| Crystal | Symmetry | Method | Result |
|---|---|---|---|
| RbOsH2Cl8 | C2/m | ML-r2SCAN+rVV10 | spin-orbit-corrected cohesive energy E_coh 2.95 eV/atom |
| Pb(111)/BaF2(111) (fluorite type) stack | - | ML-r2SCAN+rVV10 | interlayer distance at the interface 3.01 angstrom |